Estimates, from a fitted model

compound | ML-estimated high-frequency permittivity
CrF4Rb: 2.17
Al0.7Ga0.3F3: 1.93
LaTa2.9Sb0.1O9: 4.97
P-6m2 W7MoS16: 11.4
Ba2CuCl2O2: 4.36
Sr3Sc2SO5: 4.13
GaH3: 3.41
Ba6La6Nb2Co3O23: 4.48
TlLiS2: 5.5
cubic Cd0.8Zn0.2Cr2S4 (Fd-3m, No. 227): 7.2
orthorhombic Cd2GeSe4 (Pnma, No. 62): 6.8
CsLi3SeO5: 2.64
ZrBr0.093Cl3.007: 6.6